Estimates, from a fitted model

Columns: ML-estimated unit-cell parameter a [nm]; ML-estimated bulk modulus K [gigapascals]; ML-estimated enthalpy of formation from the elements [eV/atom]
CrZrF6 (Fm-3m, cubic): 0.817, 54, -3.48
R-3c Pb3RbTeO6: 0.944, 61, -1.31
R-3m Sr2Cu2AgF9: 0.654, 67, -2.79
LiAlEr (P-62m, hexagonal): 0.767, 54, -0.30
Sn12Re4Tb (Im-3, cubic): 0.915, 101, -0.10
YbPOsO (P4/nmm, tetragonal): 0.3749, 155, -1.80
VNbEu2O8 (I41/a, tetragonal): 0.5888, 144, -3.18
AgGaEr (P63mc, hexagonal): 0.705, 87, -0.53
Sn3NiS (I4mm, tetragonal): 0.4587, 75, -0.33
AuPt2Sn (P63/mmc, hexagonal): 0.4559, 183, -0.35
Te1.9Dy6FeO0.1 (P-62m, hexagonal): 0.864, 61, -0.79
MgYb2O4 (Fd-3m, cubic): 0.802, 146, -3.51
InP0.95Ge0.05 (F-43m, cubic): 0.5994, 69, -0.32
Ga3NaS5 (R32, rhombohedral): 0.773, 33.0, -1.05
Sc4As6O3 (F-43m, cubic): 0.5526, 91, -1.71
Tb2SiN2O2 (P-3m1, trigonal): 0.5520, 147, -2.70